Machine-learning estimates for possibly hypothetical materials

Formula & Symmetry & Method & Predicted E_gap [eV] \\
\hline
MnK2GaO6 & No. 1 & ML-r²SCAN+U & 0.86 \\
GdLuAs2O6 & No. 4 & ML-r²SCAN+U & 3.65 \\